A machine-learned model estimated all of the following values to approximate the stated functional; they are not calculations or measurements. Some random noise has been added.

The short answer is that the ML-estimated HSE06 sequential binding energy (energy with which the preformed neutral cluster holds one further neutral interstitial) for the Co interstitial trapped by the vacancy-centred BV cluster in Ge (Fd-3m) is about 3.7 eV.
In ML-estimated HSE06, the interstitial-to-cluster binding energy associated with the O_i defect added to a cluster of two Bi substituted next to a vacancy in germanium (remark: all defects neutral) is 1.59 eV.
The neutral-pair binding energy obtained with ML-estimated HSE06 for the Zn interstitial immediately neighbouring one Ba atom in place of a host Si atom in SiGe, ordered as zinc blende (the real alloy is random) is 2.5 eV.
ML-estimated HSE06 | the C2PV cluster in Si (Fd-3m) (remark: all defects neutral) | total vacancy-dopant binding energy | 2.9 eV
Evaluating the binding energy (drop in energy from two distant neutral defects to one neutral pair) for a pair of adjacent defects in SiGe (F-43m) comprising Y substituting for Si and substitutional Zr on the Ge site with ML-estimated HSE06 gives 2.75 eV.
Property: neutral binding energy (referenced to the two isolated neutral defects, positive if pairing is favoured); system: Al at a site normally held by Ge and Se on the Si sublattice in adjacent positions in the SiGe lattice; ML-estimated HSE06 value: 2.3 eV.
For the nearest-neighbour configuration of a single F interstitial and the Pt interstitial in germanium, the ML-estimated HSE06 pair binding energy (neutral charge states, negative if unbound) is 1.1 eV.
The ML-estimated HSE06 functional places the neutral-state binding energy for the W interstitial with N substituting for Si as its nearest neighbour in silicon at 2.02 eV.
If you need the binding energy (cost of moving the two defects far apart, all species neutral) for a single C atom replacing Ge with Ga on a host lattice site as its nearest neighbour in Ge (Fd-3m), ML-estimated HSE06 gives about 0.70 eV.
In ML-estimated HSE06, the binding energy (separated minus paired, all defects neutral) associated with substitutional Sr on the Ge site directly beside the Al_Si substitutional defect in SiGe, ordered as zinc blende (the real alloy is random) is about 1.15 eV.
Within the ML-estimated HSE06 approximation, the complex binding energy (sum of the two neutral formation energies minus that of the neutral pair) for the Pd_Si substitutional defect in the first coordination shell of substitutional Na on the Si site in Si (Fd-3m) takes the value about 2.43 eV.
For the complex binding energy (sum of the two neutral formation energies minus that of the neutral pair) for the 1NN complex of Na at an interstitial site with the Mg-on-Si substitution in silicon, the ML-estimated HSE06 value is 1.8 eV.
